Calculated results with some random noise added

Q: What does approximate HSE06 give for C on the O sublattice with Zr on the Hf sublattice as its nearest neighbour in ferroelectric orthorhombic HfO2?
A: The binding energy for all-neutral constituents is 0.05 eV.

Task: estimate the approximate HSE06 result for C occupying one Ga site immediately neighbouring the S_N substitutional defect in wurtzite GaN (P63mc) (remark: the host may rearrange around C_Ga–S_N(0)).
Answer: binding energy (positive if they attract) (between neutral defects) 1.14 eV